Surrogate-model predictions

[surrogate HSE06] monoclinic HfO2, Fe on Hf's site next to Y on Hf's site (remark: shallow levels aren't counted): position of the +2/+1 level above the VBM = 0.06 eV
[estimated HSE06] α-Al2O3, Lu_Al-Sc_Al pair (remark: shallow levels aren't counted): thermodynamic +1/0 level above the valence band = 0.53 eV
[estimated HSE06] 2H-AlN, substitutional O on the N sublattice beside Fe substituting for Al (remark: shallow levels aren't counted): ε(0/-2) referenced to the valence band edge = 5.42 eV